Estimated by a model fitted to DFT

cubic BAs (F-43m), Si atom occupying an As site next to Sr in place of one B atom | ML-HSE06 | binding energy with pair and constituents neutral: 1.47 eV